Surrogate-model predictions

Formula & Functional & Remark & Separation work [J/m2] \\
\hline
PtIn$_{2}$(111) (Fm-3m)/AlAs(110) (F-43m) & ML-r2SCAN+rVV10 & this method failed a lab check: work of separation & 0.97 \\
HoTl(111) (Pm-3m)/MgAg(111) (Pm-3m) & ML-r2SCAN+rVV10 & - & 1.95 \\